Learned estimates of DFT results for real and hypothetical materials.

formula, space group, case, functional, remark, result
Mg₃Si₆As₈, P4₃32, "silicon-on-magnesium antisite defect (Si_{Mg}), under the most favorable growth conditions for the defect", ML-r2SCAN with HSE06 band edges, further charges may be stable, formation energy (E_F = E_g/2) 1.34 eV
CuAu3Ag, Cmcm, -, ML-DFT (r2SCAN), -, bulk modulus 141 GPa
calcium thioaluminate, Fd3̄m, -, ML-DFT (r2SCAN), -, electronic dielectric constant 5.08
amorphous Hf53Si28Ca19 oxynitride with 22% N, -, -, ML-r2SCAN with HSE06's shift, a learned potential made the glass; this method failed a lab check, predicted Tauc gap energy E_T 4.28 eV
melt-quenched amorphous La₂₄.₄B₂₀O₃₄N₂₁.₇, -, -, ML-r2SCAN with HSE06's shift, a learned potential made the glass; this method failed a lab check, predicted Tauc gap energy E_T 3.74 eV
α-Ti₃AlC₂(0001)/hexagonal perovskite Ba₅Nb₄O₁₅(0001) junction, -, -, ML-r2SCAN+rVV10, this method failed a lab check, ideal work of separation (W_sep) 2.22 J/m2
ordered Cd₀.₅Zn₀.₅S, Pna2₁, bismuth atom occupying a cadmium lattice site (Bi_{Cd}), ML-r2SCAN with HSE06 band edges, further charges may be stable, transition level ε(0/+1) measured from the VBM 2.13 eV
Ge₂MoO₇, C2/m, -, ML-r2SCAN+U, without LO-TO splitting, maximum zone-center phonon frequency (no LO-TO splitting) 975 1/cm
amorphous Ge42As4Se50S4, -, -, ML-hybrid DFT (HSE06), a learned potential made the glass, predicted gap without tail states 1.97 eV
hafnium scandium copper germanide (Hf₁₀Sc₇Cu₂Ge₁₇), I4̄m2, -, ML-r2SCAN+rVV10, -, predicted band-gap energy 0.00 eV
Nb₂Fe₂SeO₁₁(100) slab, P2₁, from the bulk band edges, ML-hybrid DFT (HSE06), -, VBM depth below vacuum 9.07 eV
cubic CoCr₂O₄(100) on tetragonal SnO₂(101), -, -, ML-r2SCAN+rVV10 with HSE06 band edges, -, valence band offset of CoCr₂O₄ with respect to SnO₂ 1.35 eV
"melt-quenched amorphous germanium-antimony-tellurium-selenium (9 at.% Ge, 33 at.% Sb, 15 at.% Te and 43 at.% Se)", -, -, ML-r2SCAN+rVV10, a learned potential made the glass, gravimetric density 5.22 g/cm3
strontium chromium ruthenium oxide (Sr₆Cr₂RuO₁₂), C2/m, -, ML-r2SCAN+U, -, effective mass of holes 4.1 m_e
tantalum nickel rubidium phosphide (Ta₂Ni₂RbP), I4̄2d, -, ML-DFT (r2SCAN), -, static ε_r 22.4
CaLa2HfP4, P2/m, -, ML-DFT (r2SCAN), -, direction-averaged coefficient of linear thermal expansion (CLTE) at 300 K 10.5 10⁻⁶/K